compound & functional & remark & per-atom formation energy [eV/atom] \\
\hline
amorphous Al51Sn36W13 oxide & ML-r2SCAN+rVV10 & a learned potential made the glass & -2.47 \\
Zn$_{0.52}$In$_{0.34}$Sn$_{0.14}$O$_{1.31}$ glass & ML-r2SCAN+rVV10 & a learned potential made the glass & -1.67 \\
Ge$_{25}$Sb$_{34}$Te$_{41}$ glass & ML-r2SCAN+rVV10 & a learned potential made the glass & 0.08 \\
amorphous Hf67Nb16La11Ba6 oxide & ML-r2SCAN+rVV10 & a learned potential made the glass & -3.59 \\
B$_{0.65}$W$_{0.35}$O$_{2.025}$ glass & ML-r2SCAN+rVV10 & a learned potential made the glass & -2.34 \\
amorphous Al64B20Ta12Ga4 & ML-r2SCAN meta-GGA & a learned potential made the glass & 0.01 \\
La$_{0.45}$Hf$_{0.39}$Al$_{0.16}$O$_{1.695}$ glass & ML-r2SCAN+rVV10 & a learned potential made the glass & -3.69 \\
H$_6$N$_{41}$Zr$_{53}$ glass (3.219 g/cm3) & ML-r2SCAN+rVV10 & a learned potential made the glass & -0.99 \\